A fitted model's guesses.

According to ML-r²SCAN, La2GaAl [No. 11] has an imaginary part of the interband dielectric function at 0.5 eV of 38.